Surrogate-model predictions

Cmcm TaB(001) on P42/mnm TiO2(110); estimated r2SCAN+rVV10 (remark: this method failed a lab check: work of separation); work of separation W_sep 2.03 J/m2
TiAlN₂(001) [rock salt (100)] grown on HoRh(100); estimated r2SCAN+rVV10; work of separation W_sep 3.28 J/m2
KCl(001) with a Cr(110) overlayer; estimated r2SCAN+rVV10 (remark: this method failed a lab check: a work of adhesion's change between two substrates); work of separation W_sep 0.5 J/m2
Ir(111) grown on InN(0001)B; estimated r2SCAN+rVV10 (remark: this method failed a lab check: work of separation); work of separation W_sep 2.99 J/m2
baddeleyite-structured ZrO₂(1̄11) with a Sb(0001) overlayer; estimated r2SCAN+rVV10 (remark: this method failed a lab check: a work of adhesion's change between two substrates); work of separation W_sep 0.41 J/m2
Fm-3m NbN(100) on I4/mcm V5Si3(100); estimated r2SCAN+rVV10; work of separation W_sep 3.27 J/m2
P4/mmm FeNi(101) on P63/mmc WSe2(0001); estimated r2SCAN+rVV10 (remark: this method failed a lab check: work of separation); work of separation W_sep 0.96 J/m2
LaSb(100) grown on PrBr₃(112̄0); estimated r2SCAN+rVV10 (remark: this method failed a lab check: work of separation); work of separation W_sep 0.34 J/m2
Ti₂GaC(0001) grown on PtIn₂(111); estimated r2SCAN+rVV10; work of separation W_sep 2.94 J/m2
P-3m1 SiTe2(0001) on P-3m1 Co2AlSi2(01-11); estimated r2SCAN+rVV10; work of separation W_sep 1.1 J/m2
ThS₂(100) grown on TlBr(110); estimated r2SCAN+rVV10; work of separation W_sep 0.5 J/m2
Pd₂Si(101̄0) grown on LaAsTe(100); estimated r2SCAN+rVV10 (remark: this method failed a lab check: work of separation); work of separation W_sep 1.29 J/m2